# Properties predicted by machine learning for materials that may not exist

Calculations on V<sub>2</sub>Bi<sub>24</sub>O<sub>41</sub> (P222) with ML-r²SCAN yield a formation energy per atom of -1.43 eV per atom. With ML-r2SCAN+rVV10 with HSE06 band edges, we obtain for Zr replacing La (Zr<sub>La</sub>) in CuLa<sub>3</sub>GeSe<sub>7</sub> (P6<sub>3</sub>) (remark: further charges may be stable) an ε(0/-) − E<sub>v</sub> of 1.88 eV. With ML-GGA-PBEsol, we obtain for the neutral B vacancy (V<sub>B</sub>) in Ni<sub>2</sub>Y<sub>3</sub>B<sub>6</sub> (Immm) (B-rich conditions) a defect formation enthalpy ΔH<sub>f</sub> of 2.08 eV. With ML-HSE06+D3, we obtain for In<sub>2</sub>NiSe<sub>4</sub> (P1) a predicted band-gap energy of 1.58 eV.